Estimates for ideal, clean interfaces

- NiSb(10-10) (P63/mmc)/BaS(100) (Fm-3m): ML-predicted r²SCAN+rVV10 (remark: this method failed a lab check: work of separation) work of separation 0.42 J/m²
- P63/mmc AgAlO2(10-10) on F-43m InP(110): ML-predicted r²SCAN+rVV10 work of separation 0.78 J/m²